Predictions of a model fitted to DFT for materials that may not exist (not calculations):

Within ML-r2SCAN, Er9Cu31Ag9Au31 (#75) (remark: 4f levels left out) is found to have a predicted band gap of 0.00 eV.
Within ML-r2SCAN+rVV10 with HSE06 band edges, the HfSiS/monolayer WSSe (S side down) junction (remark: this method failed a lab check) is found to have an electron barrier of 0.79 eV.
a solid solution of tellurium in tantalum at a temperature of 500 K was studied in ML-r2SCAN, where its free energy of segregation to grain boundaries equals -0.96 eV.
SbSi15F64 (#215) was studied in ML-r2SCAN (remark: without LO-TO splitting), where its top optical phonon equals 965 cm⁻¹.